Machine-learning estimates, not calculations

Calculations on lanthanum at an aluminum site beside germanium replacing an aluminum atom in wurtzite AlN with ML-estimated HSE06 yield a neutral-state association energy of 0.44 eV.
With estimated HSE06, we obtain for the La_Ga-F_i complex in wurtzite GaN (P63mc) a binding energy for La_Ga(+1) + F_i(+1) → La_Ga–F_i(+2) of 0.5 eV.
Calculations on a vanadium interstitial defect adjacent to a nitrogen interstitial defect in monoclinic hafnia (P2<sub>1</sub>/c) with ML-predicted HSE06 yield an association energy (energy released on pairing) for (N<sub>i</sub>-vanadium<sub>i</sub>)<sup>2+</sup> formed from N<sub>i</sub><sup>0</sup> + vanadium<sub>i</sub><sup>2+</sup> of 1.63 eV.
Calculations on the Be_Al substitutional defect and Sn at a site normally held by Al side by side in θ-Al2O3 with ML-predicted HSE06 yield a pair binding energy at total charge 0 of 0.68 eV.
With estimated HSE06, we obtain for potassium substituting for hafnium next to a missing hafnium atom in Hf0.5Zr0.5O2 in hafnia's polar orthorhombic form, with Hf and Zr in alternate (001) planes a binding energy in the neutral charge state of 2.22 eV.
With estimated HSE06, we obtain for the Be_Zr-V_O pair in m-ZrO2 a binding energy (positive if they attract) (Fermi level at mid-gap) of 2.02 eV.
With ML-predicted HSE06, we obtain for vanadium incorporated on the Si sublattice neighboring Be incorporated on the Si sublattice in 4H-SiC (P6₃mc, #186) a pair binding energy (> 0 is attractive) for Be_Si′ + vanadium_Si× ⇌ (Be_Si-vanadium_Si)′ of 1.14 eV.
Calculations on aluminum on the zinc site paired with substitutional selenium on the oxygen sublattice in InGaZnO4 (P2/m) (an ordered alloy) with ML-predicted HSE06 yield a binding energy (attraction positive) for Al_Zn(+1) + Se_O(+2) → Al_Zn–Se_O(+3) of -0.92 eV.